At the ML-HSE level, Zr5CS5 (space group C2/m) shows an estimated band gap of 0.0 eV.